AlP0.4375Sb0.5625/In0.3125Al0.6875As on GaSb(001) | ML-HSE06 + spin-orbit coupling (remark: this method failed a lab check) | band offset VBM(AlP0.4375Sb0.5625) − VBM(In0.3125Al0.6875As): 0.15 eV
In0.3125Ga0.6875P/Al0.25Ga0.75As0.8125Sb0.1875 on GaAs(001) | ML-HSE06 + spin-orbit coupling (remark: this method failed a lab check) | band offset VBM(In0.3125Ga0.6875P) − VBM(Al0.25Ga0.75As0.8125Sb0.1875): -0.58 eV
Zn0.375Cd0.625Se/Al0.6875Ga0.3125As0.5625P0.4375 interface (substrate: InP(001)) | ML-HSE06 + spin-orbit coupling (remark: this method failed a lab check) | band offset VBM(Zn0.375Cd0.625Se) − VBM(Al0.6875Ga0.3125As0.5625P0.4375): -0.55 eV
In0.1875Al0.8125As0.75P0.25/In0.25Al0.75As0.3125P0.6875 interface (substrate: GaAs(001)) | ML-HSE06 + spin-orbit coupling (remark: this method failed a lab check) | band offset VBM(In0.1875Al0.8125As0.75P0.25) − VBM(In0.25Al0.75As0.3125P0.6875): 0.19 eV
In0.5Al0.5As/In0.5Ga0.5As0.875P0.125 interface (substrate: GaAs(001)) | ML-HSE06 + spin-orbit coupling (remark: this method failed a lab check) | band offset VBM(In0.5Al0.5As) − VBM(In0.5Ga0.5As0.875P0.125): -0.22 eV
Si0.96875Ge0.03125/Si0.53125Ge0.46875 interface (substrate: Ge(001)) | ML-HSE06 + spin-orbit coupling (remark: this method failed a lab check) | band offset VBM(Si0.96875Ge0.03125) − VBM(Si0.53125Ge0.46875): -0.20 eV
Al0.75Ga0.25P/GaAs0.625P0.375 on GaAs(001) | ML-HSE06 + spin-orbit coupling (remark: this method failed a lab check) | band offset VBM(Al0.75Ga0.25P) − VBM(GaAs0.625P0.375): -0.65 eV
In0.75Ga0.25As0.625Sb0.375/In0.5Al0.5As0.625Sb0.375 on In0.25Al0.75As(001) | ML-HSE06 + spin-orbit coupling (remark: this method failed a lab check) | band offset VBM(In0.75Ga0.25As0.625Sb0.375) − VBM(In0.5Al0.5As0.625Sb0.375): 0.30 eV
In0.375Al0.4375Ga0.1875As/InAs0.4375P0.5625 interface (substrate: InP(110)) | ML-HSE06 + spin-orbit coupling (remark: this method failed a lab check) | band offset VBM(In0.375Al0.4375Ga0.1875As) − VBM(InAs0.4375P0.5625): -0.05 eV
GaAs/Al0.8125Ga0.1875As interface (substrate: GaAs0.625P0.375(110)) | ML-HSE06 + spin-orbit coupling (remark: this method failed a lab check) | band offset VBM(GaAs) − VBM(Al0.8125Ga0.1875As): 0.48 eV
In0.375Al0.125Ga0.5As/GaAs0.0625Sb0.9375 on GaAs0.1875Sb0.8125(001) | ML-HSE06 + spin-orbit coupling (remark: this method failed a lab check) | band offset VBM(In0.375Al0.125Ga0.5As) − VBM(GaAs0.0625Sb0.9375): -0.52 eV
Ge0.875Sn0.125/Si0.1875Ge0.8125 on Si0.125Ge0.875(001) | ML-HSE06 + spin-orbit coupling (remark: this method failed a lab check) | band offset VBM(Ge0.875Sn0.125) − VBM(Si0.1875Ge0.8125): 0.43 eV
AlAs/Al0.0625Ga0.9375As0.1875Sb0.8125 interface (substrate: InAs0.875Sb0.125(001)) | ML-HSE06 + spin-orbit coupling (remark: this method failed a lab check) | band offset VBM(AlAs) − VBM(Al0.0625Ga0.9375As0.1875Sb0.8125): -0.75 eV
AlAs0.4375Sb0.5625/InAs0.25P0.75 interface (substrate: InP(001)) | ML-HSE06 + spin-orbit coupling (remark: this method failed a lab check) | band offset VBM(AlAs0.4375Sb0.5625) − VBM(InAs0.25P0.75): 0.35 eV
In0.625Ga0.375As/In0.3125Al0.6875As0.375Sb0.625 on InP(001) | ML-HSE06 + spin-orbit coupling (remark: this method failed a lab check) | band offset VBM(In0.625Ga0.375As) − VBM(In0.3125Al0.6875As0.375Sb0.625): -0.36 eV
GaSb/InAs0.5625P0.1875Sb0.25 interface (substrate: GaSb(110)) | ML-HSE06 + spin-orbit coupling (remark: this method failed a lab check) | band offset VBM(GaSb) − VBM(InAs0.5625P0.1875Sb0.25): 0.38 eV
In0.125Ga0.875As0.875P0.125/Al0.5Ga0.5As0.5Sb0.5 interface (substrate: GaAs(001)) | ML-HSE06 + spin-orbit coupling (remark: this method failed a lab check) | band offset VBM(In0.125Ga0.875As0.875P0.125) − VBM(Al0.5Ga0.5As0.5Sb0.5): -0.43 eV
In0.1875Ga0.8125As/GaAs0.75P0.25 on AlAs(001) | ML-HSE06 + spin-orbit coupling (remark: this method failed a lab check) | band offset VBM(In0.1875Ga0.8125As) − VBM(GaAs0.75P0.25): 0.13 eV
In0.3125Ga0.6875As0.75Sb0.25/InP interface (substrate: GaSb(110)) | ML-HSE06 + spin-orbit coupling (remark: this method failed a lab check) | band offset VBM(In0.3125Ga0.6875As0.75Sb0.25) − VBM(InP): 0.60 eV
In0.75Al0.25P/In0.4375Al0.1875Ga0.375As interface (substrate: GaAs(001)) | ML-HSE06 + spin-orbit coupling (remark: this method failed a lab check) | band offset VBM(In0.75Al0.25P) − VBM(In0.4375Al0.1875Ga0.375As): -0.56 eV
Si0.03125Ge0.96875/ZnS0.375Te0.625 interface (substrate: MgS0.9375Se0.0625(110)) | ML-HSE06 + spin-orbit coupling (remark: this method failed a lab check) | band offset VBM(Si0.03125Ge0.96875) − VBM(ZnS0.375Te0.625): 0.90 eV
Si0.03125Ge0.96875/Ge0.90625Sn0.09375 interface (substrate: Si0.625Ge0.375(110)) | ML-HSE06 + spin-orbit coupling (remark: this method failed a lab check) | band offset VBM(Si0.03125Ge0.96875) − VBM(Ge0.90625Sn0.09375): -0.25 eV
AlAs0.4375P0.0625Sb0.5/Al0.4375Ga0.5625As0.125Sb0.875 interface (substrate: GaSb(001)) | ML-HSE06 + spin-orbit coupling (remark: this method failed a lab check) | band offset VBM(AlAs0.4375P0.0625Sb0.5) − VBM(Al0.4375Ga0.5625As0.125Sb0.875): -0.38 eV
In0.3125Ga0.6875As/AlAs0.9375Sb0.0625 interface (substrate: AlAs0.125Sb0.875(001)) | ML-HSE06 + spin-orbit coupling (remark: this method failed a lab check) | band offset VBM(In0.3125Ga0.6875As) − VBM(AlAs0.9375Sb0.0625): 0.35 eV
In0.3125Ga0.6875As/AlAs on In0.375Al0.625As(001) | ML-HSE06 + spin-orbit coupling (remark: this method failed a lab check) | band offset VBM(In0.3125Ga0.6875As) − VBM(AlAs): 0.48 eV
In0.4375Al0.5625As0.75Sb0.25/In0.375Ga0.625As0.1875P0.8125 interface (substrate: InP(001)) | ML-HSE06 + spin-orbit coupling (remark: this method failed a lab check) | band offset VBM(In0.4375Al0.5625As0.75Sb0.25) − VBM(In0.375Ga0.625As0.1875P0.8125): 0.19 eV
GaAs/GaAs0.0625P0.9375 on GaAs(110) | ML-HSE06 + spin-orbit coupling (remark: this method failed a lab check) | band offset VBM(GaAs) − VBM(GaAs0.0625P0.9375): 0.30 eV
In0.25Al0.1875Ga0.5625As/In0.125Ga0.875As on GaAs(001) | ML-HSE06 + spin-orbit coupling (remark: this method failed a lab check) | band offset VBM(In0.25Al0.1875Ga0.5625As) − VBM(In0.125Ga0.875As): -0.06 eV
In0.125Ga0.875As/AlAs0.6875P0.3125 interface (substrate: InP(001)) | ML-HSE06 + spin-orbit coupling (remark: this method failed a lab check) | band offset VBM(In0.125Ga0.875As) − VBM(AlAs0.6875P0.3125): 0.58 eV
Al0.875Ga0.125As/In0.125Ga0.875As interface (substrate: GaAs(001)) | ML-HSE06 + spin-orbit coupling (remark: this method failed a lab check) | band offset VBM(Al0.875Ga0.125As) − VBM(In0.125Ga0.875As): -0.57 eV
Ge/Zn0.8125Cd0.1875S0.0625Se0.9375 interface (substrate: Cd0.375Mg0.625S(001)) | ML-HSE06 + spin-orbit coupling (remark: this method failed a lab check) | band offset VBM(Ge) − VBM(Zn0.8125Cd0.1875S0.0625Se0.9375): 1.49 eV
In0.5Al0.3125Ga0.1875As/ZnSe0.25Te0.75 interface (substrate: GaP0.9375Sb0.0625(001)) | ML-HSE06 + spin-orbit coupling (remark: this method failed a lab check) | band offset VBM(In0.5Al0.3125Ga0.1875As) − VBM(ZnSe0.25Te0.75): -0.12 eV